# Predictions of a model fitted to DFT for possibly hypothetical materials (not calculations)

Formula	Symmetry	System	Functional	Remark	Result
Fm-3m NbC(100) on Fm-3m Li3Sb(100)	-	-	ML-r2SCAN+rVV10	this method failed a lab check	ideal work of separation 1.09 J/m^2
La3Rh7As4(20-1) surface	C2/m	-	ML-r2SCAN	-	surface energy σ 1.20 J/m^2
amorphous Nb54Zr39La7 oxide	-	-	ML-r2SCAN	a learned potential made the glass	static relative permittivity εr 23.4
hafnium (Hf)	P6_3/mmc	P in dilute solid solution	ML-r2SCAN	-	heat of solution ΔH_sol from the pure element -0.81 eV
Ba2RhTaO6	P6_3/mmc	300 K	ML-r2SCAN	-	isotopically pure lattice thermal conductivity 5.3 W m-1 K-1
Pb(001) on SiO2(110) (rutile structure)	-	-	ML-r2SCAN+rVV10 with HSE06 band edges	-	n-type Schottky barrier height 2.83 eV
Al0.625Ga0.375As/Al0.5625Ga0.4375As0.6875P0.3125 on InP(001)	-	-	ML-HSE06 + SOC	this method failed a lab check	valence band offset of Al0.625Ga0.375As with respect to Al0.5625Ga0.4375As0.6875P0.3125 0.02 eV
LiAl2Ti2NbO10	Amm2	-	ML-r2SCAN	-	estimated energy band gap 3.22 eV
V6WMn2	C2/m	(100) surface	ML-r2SCAN	-	surface energy σ 2.85 J/m^2
SrZr0.75Hf0.25O3/BiLuO3 on BaZrO3(001)	-	-	an ML model of a dielectric-dependent hybrid + SOC	this method failed a lab check	valence band offset of SrZr0.75Hf0.25O3 with respect to BiLuO3 -1.23 eV
film of Fe(110) on Ti-terminated Ti2SC(0001) (211 MAX type)	-	-	ML-r2SCAN+rVV10	this method failed a lab check	ideal work of separation 4.59 J/m^2
film of PdSi on AlGaN2(10-10)	-	-	ML-r2SCAN with HSE06 band edges	this method failed a lab check	n-type Schottky barrier height 1.64 eV
Hf4Tl5Ag5F26	P2_1/c	vacant F site (Va_F)	ML-r2SCAN with HSE06 band edges	further charges may be stable	transition level ε(0/−) measured from the VBM 3.32 eV
a-Si0.59Zr0.31Al0.1O1.95	-	-	ML-r2SCAN	a learned potential made the glass	static relative permittivity εr 7.6
Lu2SF4	R-3m	-	ML-r2SCAN	-	optical dielectric constant 3.69
film of Ga(010) on Ta3N5(110) (pseudobrookite type)	-	-	ML-r2SCAN+rVV10 with HSE06 band edges	-	n-type Schottky barrier height 0.27 eV
2L-CaPSe4	-	-	ML-r2SCAN+rVV10	this method failed a lab check	W_sep 0.242 J/m^2
Bi3SbTe2Pt4	P2_1/m	-	ML-r2SCAN+rVV10	-	modulus of elasticity in shear 27.2 GPa
Na2Fe2PtO6	C2	-	ML-r2SCAN	-	incompressibility 112 GPa
V5Cr4Zn	P4/mmm	(001) surface	ML-r2SCAN	-	work function Φ 3.98 eV
β-AlIn0.25Ga0.75O3/β-Ga2O3 on β-Al0.5In0.25Ga1.25O3(001)	-	-	an ML model of a dielectric-dependent hybrid + SOC	this method failed a lab check	valence band offset of β-AlIn0.25Ga0.75O3 with respect to β-Ga2O3 -0.14 eV
rubidium indium diselenide (RbInSe2)	Fdd2	-	ML-HSE06+D3	-	formation energy from the elements -1.02 eV atom⁻¹
amorphous Ti63Al37 oxide	-	-	ML-r2SCAN+rVV10	a learned potential made the glass	E 138 GPa
Na12SrIn3Bi3O19	C2/m	-	ML-r2SCAN+rVV10	-	modulus of elasticity in shear 51 GPa